Surrogate-model predictions

| compound | space group | system | method | remark | result |
|---|---|---|---|---|---|
| diamond cubic Si | Fd-3m | interstitial Co next to interstitial Si | estimated HSE | shallow levels aren't counted | transition level ε(+1/0) measured from the VBM 0.56 eV |
| hexagonal La2O3 | P-3m1 | Te on O's site next to Y on La's site | ML-predicted HSE | - | binding energy for Te_O (q = +4) + Y_La (q = 0) ⇌ (Te_O–Y_La) (q = +4) (positive if bound) 0.74 eV |